ML estimates for possibly hypothetical materials.

Calculations on GaSb/CdS0.875Te0.125 on In0.6875Ga0.3125P(001) with ML-HSE06 + SOC (remark: this method failed a lab check) yield a conduction band offset (CdS₀.₈₇₅Te₀.₁₂₅ relative to GaSb) of -0.7 eV. With ML-HSE06 + SOC, we obtain for the ZnO/AlGaN (31.25% Al) interface on a (0001) GaN substrate (remark: this method failed a lab check) a conduction band offset (Al₀.₃₁₂₅Ga₀.₆₈₇₅N relative to ZnO) of 0.7 eV. With ML-HSE06 + SOC, we obtain for the InAsP (43.75% P)/Cd₀.₃₇₅Mg₀.₆₂₅S₀.₂₅Se₀.₃₇₅Te₀.₃₇₅ interface on a (001) GaAs substrate (remark: this method failed a lab check) a conduction band offset (Cd₀.₃₇₅Mg₀.₆₂₅S₀.₂₅Se₀.₃₇₅Te₀.₃₇₅ relative to InAs₀.₅₆₂₅P₀.₄₃₇₅) of 0.5 eV. With ML-HSE06 + SOC, we obtain for the AlGaSb (18.75% Al)/InAlAs (81.25% In) interface on a (001) GaSb substrate (remark: this method failed a lab check) a conduction band offset (In₀.₈₁₂₅Al₀.₁₈₇₅As relative to Al₀.₁₈₇₅Ga₀.₈₁₂₅Sb) of -0.8 eV.